Rough figures, taken from calculations and perturbed at random

{"formula": "rutile (TiO2)", "case": "Nb on the Ti sublattice next to H at an interstitial site", "xc": "approximate HSE06", "remark": "sensitive to the host's soft mode", "pair binding energy at total charge +2 [eV]": -0.03}
{"formula": "hexagonal La2O3", "sg": "P-3m1", "case": "vacancy on the La site", "xc": "approximate HSE06", "remark": "the host may rearrange around v_La(-1)", "thermodynamic -1/-3 level above the valence band [eV]": 1.97}
{"formula": "silicon", "case": "missing Si atom paired with a V_Si vacancy", "xc": "approximate HSE06", "remark": "the host may rearrange around v_Si(-2)", "binding energy (positive if they attract) (Fermi level at the conduction band's bottom) [eV]": 1.65}
{"formula": "wurtzite AlN", "sg": "P63mc", "case": "Ca substituting for Al in the first coordination shell of substitutional S on the N site", "xc": "approximate HSE06", "binding energy (positive if they attract) (Ca_Al(0) + S_N(+1) → Ca_Al–S_N(+1)) [eV]": 0.2}
{"formula": "tetragonal SrTiO3", "case": "vacant O site adjacent to a vacancy left by a missing Ti atom", "xc": "approximate HSE06", "remark": "sensitive to the host's soft mode; the perfect host can distort, which the reference lacks; the host may rearrange around v_O–v_Ti(+1)", "thermodynamic +1/-2 level above the valence band [eV]": 0.74}
{"formula": "rutile SnO2", "sg": "P42/mnm", "case": "complex of the Nb-on-Sn substitution and substitutional Ga on the Sn site at nearest-neighbour separation", "xc": "approximate HSE06", "binding energy (Fermi level at the valence band's top) [eV]": -0.51}
{"formula": "zinc-blende GaSb", "case": "empty Sb lattice site and a single Te atom replacing Sb side by side", "xc": "approximate HSE06", "remark": "Te_Sb–v_Sb(0) can rearrange into a lower defect; the host may rearrange around Te_Sb–v_Sb(0); Te_Sb–v_Sb can rearrange into a lower defect; v_Sb can rearrange into a lower defect", "binding energy of the neutral pair [eV]": 1.36}
{"formula": "wurtzite GaN", "case": "nearest-neighbor pair of an extra, interstitial lithium atom and a Be_Ga substitution", "xc": "approximate HSE06", "complex binding energy with E_F at the valence band's top [eV]": 0.1}